Estimates for ideal, clean interfaces

| Compound | Functional | Remark | Interfacial work of separation [J/m2] |
|---|---|---|---|
| lanthanum(001)/BaO-terminated barium titanate (001) | ML-estimated r²SCAN+rVV10 | this method failed a lab check: a work of adhesion's change between two substrates | 1.04 |
| P6/mmm YGa2(10-11) on Fm-3m YP(100) | ML-estimated r²SCAN+rVV10 | - | 1.46 |
| monoclinic Co₂Al₉(101)/tetragonal cobalt distannide (100) interface | ML-estimated r²SCAN+rVV10 | - | 2.31 |
| hexagonal yttrium diboride (101̄1)/rhombohedral barium hexafluorosilicate (101̄0) interface | ML-estimated r²SCAN+rVV10 | this method failed a lab check: work of separation | 0.77 |
| Fm-3m Pt(110) on Cmcm CrB(010) | ML-estimated r²SCAN+rVV10 | - | 5.04 |
| hexagonal NbAu₂(101̄0)/orthorhombic chrome carbide (001) interface | ML-estimated r²SCAN+rVV10 | - | 5.18 |
| bct indium(001)/CsCl-type HoRh(111) interface | ML-estimated r²SCAN+rVV10 | - | 2.72 |
| MgCu2-type NdPt₂(100)/hexagonal Nb₂AlC(0001) interface | ML-estimated r²SCAN+rVV10 | - | 4.17 |
| cubic magnesium ditelluride (100)/cubic beryllium sulfide (100) interface | ML-estimated r²SCAN+rVV10 | - | 0.85 |
| orthorhombic copper germanide (100)/layered lithium niobite (0001) interface | ML-estimated r²SCAN+rVV10 | this method failed a lab check: work of separation | 0.96 |
| cubic YPt₃(111)/tetragonal lead chlorofluoride (001) interface | ML-estimated r²SCAN+rVV10 | this method failed a lab check: work of separation | 0.83 |
| rhombohedral SrSn₂As₂(0001)/rhombohedral Bi₂Te₂S(0001) interface | ML-estimated r²SCAN+rVV10 | this method failed a lab check: work of separation | 0.43 |
| Pm-3m VTc(111) on Pm-3m ThTe(111) | ML-estimated r²SCAN+rVV10 | - | 3.65 |
| gallium(010)/β-gallia-structured alumina(100) | ML-estimated r²SCAN+rVV10 | this method failed a lab check: a work of adhesion's change between two substrates | 0.33 |
| orthorhombic LaRh(010)/tetragonal barium orthostannate (001) interface | ML-estimated r²SCAN+rVV10 | this method failed a lab check: work of separation | 1.55 |
| α-Ga(001)/monoclinic hexaindium heptasulfide (001) interface | ML-estimated r²SCAN+rVV10 | this method failed a lab check: work of separation | 0.77 |
| I-42m NiSi3P4(100) on Pna21 CdP2(100) | ML-estimated r²SCAN+rVV10 | - | 0.8 |
| tantalum nitride (101̄0) (P6̄m2)/hexagonal magnesium diboride (101̄1) interface | ML-estimated r²SCAN+rVV10 | - | 2.37 |
| Pm-3m BaNbO3(100) on I-42d CdSiAs2(110) | ML-estimated r²SCAN+rVV10 | this method failed a lab check: work of separation | 1.09 |
| AlB2-type ytterbium disilicide (101̄1)/cubic titanium nitride (100) interface | ML-estimated r²SCAN+rVV10 | - | 1.16 |
| hexagonal PtSn(101̄0)/cubic aluminum phosphide (100) interface | ML-estimated r²SCAN+rVV10 | this method failed a lab check: work of separation | 1.87 |
| Pm-3m CuAu3(100) on I4/mmm WSi2(001) | ML-estimated r²SCAN+rVV10 | - | 3.03 |
| fluorite-type PtIn₂(111)/hexagonal lithium arsenide (101̄0) interface | ML-estimated r²SCAN+rVV10 | this method failed a lab check: work of separation | 1.14 |
| P6/mmm TaB2(10-12) on Im-3m Mo(100) | ML-estimated r²SCAN+rVV10 | - | 5.83 |